# Surrogate-model predictions for known or invented materials (not first-principles results)

tetragonal ZrO2 (100)/cubic LiBr (100) heterointerface by ML-r²SCAN+rVV10 with HSE06 band edges => valence offset (film less substrate) -1.0 eV